| Formula | Symmetry | Case | Functional | WF [eV] |
|---|---|---|---|---|
| Sr$_{3}$Pd$_{8}$In | R3m, #160 | (01-18) surface | ML-r2SCAN | 3.33 |
| Ba$_{3}$Sc$_{3}$Al$_{4}$Zn$_{2}$In$_{2}$ | P4/mmm, #123 | (103) surface | ML-r2SCAN | 3.14 |